Estimated by a model fitted to DFT

Calculations on one Ti atom in place of a host Hf atom and the B-on-Hf substitution on neighbouring sites in monoclinic HfO2 with ML-estimated HSE06 (remark: shallow levels aren't counted) yield a +1/0 level, VBM-referenced of 0.74 eV.